ML-r²SCAN+rVV10, quasi-harmonic to first order predicts that AgYSe2 (P-3m1) has a mean linear thermal expansion coefficient at 300 K from r2SCAN of 17 ppm/°C.